Estimates, from a fitted model

In the case of AlBi0.08N0.92, the room-temperature ML-estimated band gap is 0.26 electron-volts.
The ML-estimated Debye temperature θ_D of Ta0.6885Nb0.1215CoSb (room temperature) is 322 kelvin.